Output of a DFT surrogate for possibly hypothetical materials

single-layer α-In2Se3 (octahedral In down) in contact with Ni(111) was studied in ML-r2SCAN+rVV10 with HSE06 band edges (remark: this method failed a lab check), where its n-type Schottky barrier equals -0.32 eV.